Machine-learning estimates, not calculations

According to ML-predicted HSE06, the nearest-neighbour pair of Na at an interstitial site and the O vacancy in alpha-quartz SiO2 [P3221] (remark: shallow levels aren't counted) has a transition level above valence band (0/-1) of 6.55 eV.
At the estimated HSE06 level, a nearest-neighbor pair of Cl replacing an O atom and a C atom occupying a La site in hexagonal La2O3 [P-3m1] (remark: shallow levels aren't counted) shows a E(-4/-5) − E_VBM of 5.13 eV.
According to surrogate hybrid DFT (HSE06), the Li interstitial adjacent to the vanadium interstitial in diamond cubic silicon [Fd3̄m] (remark: shallow levels aren't counted) has a trap level E_t − E_v (+1/0) of 0.89 eV.
At the ML-predicted HSE06 level, the Cl_C-Sb_Si complex in 4H-SiC [P63mc] (remark: shallow levels aren't counted) shows a transition level above valence band (+4/+3) of 0.58 eV.
At the estimated HSE06 level, the F interstitial as a nearest neighbour of substitutional Si on the O site in monoclinic HfO2 [P21/c] (remark: shallow levels aren't counted) shows an energy of the +3/+1 transition above the valence band top of 2.82 eV.
According to ML-HSE06, the Hf_Si substitutional defect immediately neighbouring the Sn-on-Si substitution in β-Si3N4 (remark: shallow levels aren't counted) has a ε(0/-2) above the valence band maximum of 3.99 eV.
At the ML-HSE06 level, the nearest-neighbour configuration of Ta occupying one Ti site and Ga at a site normally held by Ti in anatase TiO2 [I41/amd] (remark: shallow levels aren't counted) shows a (+1/0) level measured from the valence band maximum of 0.65 eV.
At the ML-predicted HSE06 level, a complex of substitutional F on the O sublattice and a Na atom occupying an Al site in theta-Al2O3 (remark: shallow levels aren't counted) shows a transition level above valence band (+1/0) of 0.7 eV.
According to estimated HSE06, In on Zr's site next to interstitial H in monoclinic ZrO2 (remark: shallow levels aren't counted) has a 0/-2 ionization level above the VBM of 4.27 eV.
According to ML-HSE06, a single Cl interstitial as a nearest neighbour of Re at a site normally held by Si in zircon-type ZrSiO4 (remark: shallow levels aren't counted) has a ε(+1/0) above the valence band maximum of 3.49 eV.
According to estimated HSE06, substitutional N on the O site and Fe at an interstitial site on neighbouring sites in beta-Ga2O3 [C2/m] (remark: shallow levels aren't counted) has a +3/+2 charge-state transition energy above the VBM of 1.05 eV.
At the ML-estimated HSE06 level, a complex of one Si atom in place of a host Hf atom and one O atom in an interstitial position at nearest-neighbour separation in Hf0.5Zr0.5O2 in hafnia's polar orthorhombic form, with Hf and Zr in alternate (001) planes (remark: shallow levels aren't counted) shows a transition level above valence band (+1/0) of 1.14 eV.